Rough figures, taken from calculations and perturbed at random

[approximate HSE] 4H-carborundum, nearest-neighbor V_Si–Al_Si pair (remark: Al_Si–v_Si(-1) can rearrange into a lower defect; Al_Si–v_Si can rearrange into a lower defect; v_Si can rearrange into a lower defect): binding energy (positive if they attract) (Al_Si(-1) + v_Si(0) → Al_Si–v_Si(-1)) = -0.03 eV
[approximate HSE] gallium(III) nitride, nearest-neighbor B_Ga–Al_Ga pair: binding energy (positive if they attract) (Fermi level at the conduction band's bottom) = -0.4 eV
[approximate HSE] orthorhombic hafnium dioxide (space group Pca21, #29), nearest-neighbor C_O–C_O pair (remark: the host may rearrange around C_O–C_O(+6); C_O–C_O(+6) may not be converged; a level of C_O–C_O may be missing): binding energy (positive if they attract) (C_O(+3) + C_O(+3) → C_O–C_O(+6)) = 1.84 eV
[approximate HSE] θ-aluminium oxide, nearest-neighbor N_O–N_O pair: binding energy (positive if they attract) (N_O(+1) + N_O(+1) → N_O–N_O(+2)) = 2.54 eV
[approximate HSE] α-quartz silicon dioxide (space group P3221, #154), nearest-neighbor N_O–C_O pair (remark: C_O–N_O(+3) may not be converged; the host may rearrange around C_O–N_O(+3)): binding energy (positive if they attract) (C_O(+2) + N_O(+1) → C_O–N_O(+3)) = 2.57 eV